Estimated by a model fitted to DFT

Crystal & Functional & Remark & Ideal work of separation [J m⁻²] \\
\hline
PdGe(011) [Pnma]/TmAu(100) [Pm-3m] interface & ML-estimated r²SCAN+rVV10 & - & 3.05 \\
GaAs(110) [F-43m]/XeF$_4$(10-2) [P2$_1$/c] interface & ML-estimated r²SCAN+rVV10 & - & 2.29 \\
Pm-3m LaSn3(110) on Pm-3m TaIr3(110) & ML-estimated r²SCAN+rVV10 & - & 3.66 \\
MgO$_2$H$_2$(0001) [P-3m1]/CdS(0001)A [P6$_3$mc] interface & ML-estimated r²SCAN+rVV10 & - & 0.28 \\
ZrGe(001) [Pnma]/RbHoO$_2$(10-14) [R-3m] interface & ML-estimated r²SCAN+rVV10 & this method failed a lab check: work of separation & 1.34 \\
YCo$_5$(0001) [P6/mmm]/MoO$_2$(101) [P4$_2$/mnm] interface & ML-estimated r²SCAN+rVV10 & - & 2.47 \\
RhSi(111) [P2$_1$3]/Yb(111) [Fm-3m] interface & ML-estimated r²SCAN+rVV10 & - & 3.58 \\
film of Sr(001) on C49-type TiSi$_2$(001) & ML-estimated r²SCAN+rVV10 & this method has passed no lab check, and failed one on pairs that react & 1.43 \\
Pr(0001) [P6$_3$/mmc]/Er(0001) [P6$_3$/mmc] interface & ML-estimated r²SCAN+rVV10 & - & 2.15 \\
I-43d Y2C3(100) on Pnma Sr2Sn(001) & ML-estimated r²SCAN+rVV10 & this method failed a lab check: work of separation & 1.13 \\
Ba$_2$PCl(0001) [R-3m]/Sr$_2$NI(0001) [R-3m] interface & ML-estimated r²SCAN+rVV10 & - & 0.68 \\
NbAs(103) [I4$_1$md]/InF$_3$(10-11) [R-3c] interface & ML-estimated r²SCAN+rVV10 & this method failed a lab check: work of separation & 1.16 \\